Surrogate-model predictions

Ca2Ge(001) on Ga4GeO8(001)
functional: ML-predicted r2SCAN+rVV10
work of separation: 1.69 J/m^2